Estimates for ideal, clean interfaces

Rb2ZnCl4(001) (Pnma) covered by Nb(100) (Im-3m) was studied in ML-estimated r2SCAN+rVV10 (remark: this method failed a lab check: work of separation), where its work of separation equals 0.6 J/m². ZnO(10-10) (P63mc) covered by Pt2B(0001) (P63/mmc) was studied in ML-estimated r2SCAN+rVV10 (remark: this method failed a lab check: work of separation), where its work of separation equals 1.9 J/m². Within ML-estimated r2SCAN+rVV10, Pm-3m VIr3(111) on I4/mcm Hf2Si(001) is found to have a work of separation of 5.2 J/m². InTaO4(010) (P2/c) covered by Ti5Se4(110) (I4/m) was studied in ML-estimated r2SCAN+rVV10 (remark: this method failed a lab check: work of separation), where its work of separation equals 1.3 J/m².